Estimates, from a fitted model

# ML-estimated Debye temperature Θ_D [K]; ML-estimated volume per atom V₀ [Å³/atom]; ML-estimated coefficient of thermal conductivity [W/(cm K)]
I4/mcm LaNi9In4: 290 14.9 0.117
Nb2PtRuIn2: 270 17.8 0.066
KSbS3: 190 27 0.0125
Zr0.77Nb0.23: 190 22 0.127
PrCo1.03Ni0.75As2: 290 17.2 0.100
Zn2HfGa: 340 16.3 0.469
Fe3PdC: 360 11.2 0.105
Ba2GeO4: 310 17.0 0.0217
EuRu2P: 270 17.2 0.099
PrCr2Si2: 400 17.2 0.086
Im-3 Ni4Sb7.98Sn4.02: 240 23 0.225
EuNi2Sb2: 210 19.9 0.156
BaGeN2: 340 16.3 0.059
NdFe4P2: 380 14.0 0.066
EuAl3.43Ga0.57: 340 21 0.193
SmTlCd: 220 26 0.0310
ScC6: 680 9.3 0.51
InCuHg2Se4: 180 26 0.0137
P4/nmm CeMnSbS: 230 25 0.0260
MnSn: 300 18.7 0.085
Fm-3m Fe0.9Ni0.1: 420 11.9 0.54
Li2Pd3Mo: 270 14.2 0.292
LuBe13: 880 9.4 0.61
CaCr2Si2C: 550 14.0 0.073
LiCu3Ir4O12: 390 10.3 0.080
YbPt2In7: 190 23 0.258
P-1 RbAu6H4S2F6: 130 16.3 0.0077
LaORuSb: 290 19.9 0.053
Ba3Ho4Hf3Sn4O23: 450 13.7 0.0231
EuCo2Bi2: 160 22 0.078
Ti3N4: 770 9.6 0.071
Y5Sn4: 260 28 0.0142